Q: What does ML-r²SCAN give for GaCdAgF6 (P-31c)?
A: The bulk modulus K is 52 GPa.

Task: estimate the ML-r2SCAN with HSE06 band edges result for lithium replacing zinc (Li_Zn) in ZnCaSrP2 (Cmc21) (growth conditions most conducive to defect formation) (remark: further charges may be stable).
Answer: defect formation energy at mid-gap 0.13 eV

Task: estimate the ML-r²SCAN result for Sn2Ca5As6 (Pbam).
Answer: hole eff. mass 0.43 mₑ

Task: estimate the ML-r²SCAN result for Ca4Mg3Y (C222).
Answer: bulk modulus K 26.0 GPa

Q: What does ML-r²SCAN give for InNi4Nb (Cmcm)?
A: The shear modulus G is 69 GPa.

Q: What does ML-r²SCAN give for OsFeSi2 (P21)?
A: The ρ(300 K) is 77 micro-ohm cm.

Task: estimate the ML-r2SCAN+rVV10 with HSE06 band edges result for Fm-3m KF(100) on Pnma Sb2S3(100).
Answer: barrier height for holes going from KF to Sb2S3 -2.70 eV

Q: What does ML-GW (G₀W₀@r2SCAN) give for In3VO4·3H2O (R3)?
A: The predicted E_gap is 2.55 eV.

Q: What does ML-r2SCAN+rVV10 give for Y6K3Sb2AsTe6 (P-31m)?
A: The E_f is -1.59 eV atom⁻¹.

Task: estimate the ML-HSE06 result for nitrogen replacing oxygen (N_O) in WZn2O4 (C2/c) (remark: further charges may be stable).
Answer: (−/0) charge transition level above the VBM 0.05 eV

Task: estimate the ML-r²SCAN result for a neutral vacancy on the oxygen sublattice (V_O) in tetrarooseveltite (BiAsO4) (O-rich regime).
Answer: formation energy E_f 2.32 eV

Task: estimate the ML-r2SCAN+rVV10 result for a (0 0 1)-oriented surface of Sn3Rb2O7 (Pnma) (from the bulk band edges).
Answer: valence band maximum below the vacuum level 5.66 eV

Task: estimate the ML-r2SCAN+rVV10 result for HgSiSe3 (C2221) (remark: without LO-TO splitting).
Answer: top zone-centre optical mode 471 cm-1

Q: What does ML-r2SCAN+rVV10 with HSE06 band edges give for the TbN(100) [Fm-3m]/MgO(100) [Fm-3m] heterojunction (remark: 4f levels left out)?
A: The barrier height for holes going from TbN to MgO is 2.80 eV.

Q: What does ML-r2SCAN+U give for Fe2GaMnMgO7 (C2/m)?
A: The shear modulus G is 76 GPa.

Q: What does ML-r²SCAN give for PdRhMg4 (P4/mmm)?
A: The predicted E_gap is 0.00 eV.

Task: estimate the ML-DD-RSH-CAM result for Re on Nb's site in ScNbO4 (Pnc2) (remark: further charges may be stable).
Answer: (0/+) charge transition level above the VBM 3.17 eV

Task: estimate the ML-r²SCAN result for Co0.21N0.27O0.02H0.5 glass (density 2.348 g/cm³) (remark: a learned potential made the glass).
Answer: zero-frequency dielectric constant 9.5

Q: What does ML-r²SCAN give for aluminum lanthanum silicon oxynitride glass (La/(Al+La+Si) = 0.38, Si/(Al+La+Si) = 0.19, N/(N+O) = 0.43) (remark: a learned potential made the glass)?
A: The zero-frequency dielectric constant is 16.6.

Q: What does ML-PBEsol give for a (3 1 0)-oriented surface of Sr3LiO3F (I-43m)?
A: The specific surface energy is 0.66 J m⁻².

Q: What does ML-r2SCAN+rVV10 with HSE06 band edges give for the PbSe(110) [Fm-3m]/Au2O3(110) [Fdd2] heterojunction?
A: The barrier height for holes going from PbSe to Au2O3 is 1.17 eV.

Task: estimate the ML model of a dielectric-dependent hybrid with spin–orbit coupling result for β-In0.25Ga1.75O3/β-Al1.25In0.5Ga0.25O3 on β-Ga2O3(001) (remark: this method failed a lab check).
Answer: barrier height for holes going from β-In0.25Ga1.75O3 to β-Al1.25In0.5Ga0.25O3 0.13 eV

Task: estimate the ML-r2SCAN+D3 result for Sn0.84Si0.12S0.04 glass (remark: a learned potential made the glass).
Answer: formation energy -0.13 eV atom⁻¹

Task: estimate the ML-r²SCAN result for AlRe2Ge (P4mm).
Answer: plasma frequency 4.00 eV